Neural-network predictions for known or invented materials

compound & symmetry & method & predicted volume deformation potential of the minimum direct band gap [eV] \\
\hline
Sr2Y2Ag2TeSeS4 & P4/n & ML-r²SCAN & -0.3 \\
HgCs2B9Se9 & P-1 & ML-r²SCAN+rVV10 & 0.8 \\
Ca2SnVO6 & P21/c & ML-r²SCAN+U & 0.9 \\
Sr5OS4 & I4 & ML-r²SCAN+rVV10 & 2.1 \\
La3CdInSe7 & P63 & ML-r²SCAN+rVV10 & 0.8 \\
Rb2N2H6B2 & C2/m & ML-r²SCAN & -2.7 \\
AuMnCa2O7 & Cm & ML-r²SCAN+U & 0.3 \\
Mg18Si3Hg3Sb4Te6Se12 & I-42m & ML-r²SCAN & -1.3 \\